# Surrogate-model predictions for possibly hypothetical materials

When Gd₂MgO₅ (Pbca) is calculated with ML-r²SCAN with spin–orbit coupling, the spin-splitting coefficient α_VB is 0.000 eV Å.